Predictions of a model fitted to DFT for real and hypothetical materials

crystal  symmetry  system  functional  remark  result
Hg3ZnTe4(100) surface  #215  -  an ML model of the study of adsorption in HSE06+D4 (starting from r²SCAN+rVV10's structures)  -  adsorption energy of S by HSE06+D4 0.78 eV
Sb3Sc on a-Al2O3  -  -  ML-r2SCAN meta-GGA  a learned potential made the glass; this method failed a lab check  effective work function 3.98 eV
SrCd7Mn5Ti3O24  #8  -  ML-r²SCAN+U  -  mean electron effective mass 1.60 m_e
crystalline Sr3HfN4 on a-Al2O3  -  -  ML-r2SCAN meta-GGA  a learned potential made the glass; this method failed a lab check  effective work function 3.54 eV
amorphous Si81Hf14La5 oxynitride with 23% N  -  -  ML-r2SCAN meta-GGA  a learned potential made the glass  formation energy -2.50 eV/atom
RaCaFe2Cu4O10  #2  -  ML-r2SCAN meta-GGA  -  shear modulus 51 GPa
Te33H20  #82  -  ML-r²SCAN+rVV10  -  mean electron effective mass 0.68 m_e
Tl2CaTe2  #166  hydrogen interstitial  an ML model of the study of a defect (r²SCAN, against HSE06's band edges)  further charges may be stable  defect's formation energy in mid-gap, under the growth that favours it 1.24 eV
In0.875Al0.125As0.9375P0.0625/GaAs, strained to GaAs (001)  -  -  ML-HSE06 with spin–orbit coupling  this method failed a lab check  electron barrier from the first layer into the second 0.39 eV
glassy IGTO (Sn:Ga:In = 80:14:6)  -  -  ML-r2SCAN meta-GGA  a learned potential made the glass  static dielectric constant 14.4
Mn4Al5Zn12IrPt2  #164  -  ML-GGA-PBEsol  -  phonon-limited resistivity at 300 K 34.4 μΩ cm
TiN(100)/Sr2PdO3(001) stack  -  -  ML-r²SCAN+rVV10 with HSE06 band edges  this method failed a lab check  electron barrier 0.38 eV